Surrogate-model predictions

At the estimated DFT-HSE06 level, Zr on Al's site next to interstitial K in theta-Al2O3 (space group C2/m) shows a binding energy of the complex for Zr_Al^• + K_i^• → (Zr_Al-K_i)^•• (positive if bound) of -0.37 eV.